ML-r2SCAN predicts that Al3CrMg2S8 in R-3m, #166 has a shear modulus of elasticity of 38 GPa. an ML model of a dielectric-dependent hybrid+SOC gives the junction between AgNbO3 and Sr0.5Pb0.5Sn0.75Ti0.25O3, (001) orientation, at the in-plane lattice constant of SrSn0.5Ti0.5O3 (remark: this method failed a lab check) an Ev(AgNbO3) - Ev(Sr0.5Pb0.5Sn0.75Ti0.25O3) of 0.0 eV. ML-r2SCAN+rVV10 predicts that GeSe in R3m, #160 has an average linear thermal expansivity at room temperature of 12 ×10⁻⁶ K⁻¹. ML-HSE06 predicts that F7Tl2U in C2/c, #15 has an estimated Eg of 3.4 eV. ML-r2SCAN+rVV10 gives Hf2KN6NbZr2 in P-3m1, #164 an estimated Eg of 0.0 eV. ML-r2SCAN+rVV10 predicts that La0.84Hf0.16O1.58 glass (remark: a learned potential made the glass) has a Young modulus of 85 GPa. ML-r2SCAN+rVV10 predicts that C5H13N3O4As in P-1 has a formation energy from the elements of -0.5 eV per atom. ML-r2SCAN+rVV10 predicts that the Pd(001)/Si-terminated V3Si(111) interface (remark: this method failed a lab check) has an ideal work of separation of 4.6 J m-2. ML-r2SCAN gives CsMo2O6 in Cmmm, #65 (remark: without LO-TO splitting) a highest phonon wavenumber at q = 0 (without LO–TO splitting) of 860 cm^-1. ML-r2SCAN+rVV10 gives InSe(0001) (P63/mmc) on orthorhombic InS(010), lattice match 2 (remark: this method failed a lab check) an ideal work of separation of 0.2 J m-2. ML-r2SCAN+rVV10 gives CaNdO2 in I4132, #214 a bulk modulus of 126 GPa. ML-r2SCAN gives sodium in gold at 650 K a grain boundary segregation free energy of -0.2 eV. ML-r2SCAN predicts that Li2ZnSn in P63/mmc has a shear modulus of elasticity of 33 GPa. ML-r2SCAN gives Ga2Sn2Y in Cmcm, #63 an estimated Eg of 0.0 eV. ML-r2SCAN+rVV10 with HSE06 band edges gives P-62m TaN(11-20) on P4/nmm SrHCl(001) (remark: this method failed a lab check) an n-type Schottky barrier of 3.7 eV. ML-r2SCAN+rVV10 with HSE06 band edges gives P-3m1 SrMg2As2(0001) on F-43m ZnTe(110) an Ev(SrMg2As2) - Ev(ZnTe) of 0.1 eV. ML-r2SCAN predicts that Al2Mg2N4Sr in Cm, #8 (T/K = 300) has a lattice thermal conductivity κl in the absence of isotopic disorder of 13 W/(m·K). ML-r2SCAN+rVV10 with HSE06 band edges predicts that HfS2 monolayer supported on Ga(010) (remark: this method failed a lab check) has an n-type Schottky barrier of 0.3 eV. ML-r2SCAN gives a GaNaO3Rb2(010) slab in Cmme, #67 a surface energy γ of 0.3 J m-2. ML-r2SCAN gives CdF6KTl in P312, #149 an estimated Eg of 3.8 eV. ML-r2SCAN predicts that a dilute Al solute in Ag in P63/mmc has a solution energy relative to the elemental solute of -0.2 eV. ML-r2SCAN+rVV10 predicts that GeSe monolayer supported on Ta(111) has an ideal work of separation (unrelaxed) of 5.7 J m-2. ML-HSE06 gives CLi2O3 in C2/c, #15 a formation energy from the elements of -1.9 eV per atom. ML-r2SCAN with HSE06 band edges gives interstitial Sb in Be2Al6Ga3Si2Sb13 in Cc (in the growth that favours it most) (remark: further charges may be stable) a defect formation enthalpy with the Fermi energy at midgap of 3.3 eV. ML-r2SCAN+rVV10 gives SiZrOxNy glass (Si:Zr = 93:7, O:N = 88:12) (remark: a learned potential made the glass) a gravimetric density of 2.5 g/cm3. ML-r2SCAN with HSE06 band edges gives a MgRh/InP(110) stack (remark: this method failed a lab check) an n-type Schottky barrier of 0.3 eV. an ML model of the study of adsorption in HSE06 (starting from r2SCAN's structures) gives an ErGa2Pd6ScY2(0001) slab in R-3m, #166 a hybrid-DFT (HSE06) adsorption energy for *H of -0.5 eV. ML-RPBE gives a Cu12Ir3Tc(10-13) slab in P-6m2, #187 an E_ads(H) from RPBE of -0.4 eV. ML-r2SCAN gives a PdSn3/InAs(100) stack a γ_int of 0.6 J m-2. ML-r2SCAN predicts that Ag2Al4Ba3 in C2/m, #12 has an estimated Eg of 0.0 eV. ML-r2SCAN, quasi-harmonic to first order gives F4La2O2Sr in I4/mmm, #139 an average linear CTE at room temperature (r2SCAN) of 15 ×10⁻⁶ K⁻¹. ML-r2SCAN predicts that AlGa5Zn in P4/mmm, #123 has an ωp of 9.5 eV.